Machine-learned estimates follow: all values approximate what the named method would give, and none is a calculation or measurement. Some random noise has been added.

This section concerns Fe on Ge's site next to Y on Ge's site in alpha-quartz GeO2 (P3121), whose pairing energy (energy released on pairing) for neutral defects in estimated HSE is about 1.3 eV.
Using estimated HSE, we find that the complex binding energy (energy cost of separating the pair) for neutral pair from neutral constituents for the Hf–Ru complex (Hf_{W}–Ru_{i}) in 2H-tungsten diselenide (P63/mmc, No. 194) is 1.98 eV.
When P on O's site next to interstitial S in monoclinic HfO2 (P21/c) is treated with estimated HSE, the complex binding energy for neutral defects (positive means attraction) is about 3.4 eV.
For the binding energy (positive if they attract) (between neutral defects) of the O-P pair (O$_\text{i}$–P$_\text{O}$) in tetragonal ZrSiO$_4$ (I4$_1$/amd), estimated HSE yields 2.8 eV.
For F on O's site next to interstitial Nb in rutile GeO2 (P42/mnm), we find the estimated HSE complex binding energy (neutral pair from neutral constituents, positive = bound) to be -1.3 eV.
For vanadium substituting for Zn neighboring C substituting for Te in zinc-blende ZnTe, the estimated HSE binding energy (neutral defects, > 0 is attractive) is 3.61 eV.
The short answer is that the estimated HSE E_bind (neutral defects, positive means attraction) for Sr on B's site next to interstitial Al in BN (F-43m) is 5.7 eV.
For the E<sub>b</sub> (neutral pair from neutral constituents, positive means attraction) for a W self-interstitial complexed with Mg on the W site in 2H-Se<sub>2</sub>W, the estimated HSE value is about 4.1 eV.
For the binding energy of the complex for neutral pair from neutral constituents (energy cost of separating the pair) for interstitial Cu next to interstitial Zn in wurtzite BeO (P63mc), the estimated HSE value is 0.29 eV.
Result for Mo substituting for N neighboring Cd substituting for N in sinoite (disilicon dinitride oxide), estimated HSE level, binding energy (positive if they attract) (between neutral defects): about 1.6 eV.
Note that the estimated HSE binding energy Eb (neutral pair from neutral constituents, isolated defects minus complex) for the complex formed by S on the O site and Ru on the In site in bixbyite indium(III) oxide (Ia-3, #206) is 0.4 eV.
Q: What is the estimated HSE binding energy of the complex for neutral defects (positive means attraction) for the boron-ruthenium pair (B_{i}–Ru_{i}) in CdTe? A: 3.32 eV.
System: the (Cl(O)–Liᵢ) defect complex in ZnO; functional: estimated HSE; pair binding energy (neutral pair from neutral constituents, positive means attraction): 0.1 eV.
The estimated HSE E<sub>b</sub> for neutral defects (positive if bound) for the arsenic–manganese complex (AsO–MnTi) in tetragonal SrTiO<sub>3</sub> is 1.9 eV.
For a system consisting of Mg on Mo's site next to Sn on Mo's site in 2H-MoS2 (P63/mmc), the estimated HSE binding energy (positive if they attract) (between neutral defects) is about 0.74 eV.
In the case of C on O's site next to Cl on O's site in β-Ga2O3 (C2/m), the E_b (neutral defects, isolated defects minus complex) from estimated HSE is 1.9 eV.
Estimated HSE puts the E_b for neutral defects (> 0 is attractive) for hydrogen at the tellurium position next to interstitial nickel (H_Te–Ni_i) in ZnTe (#216) at 1.79 eV.
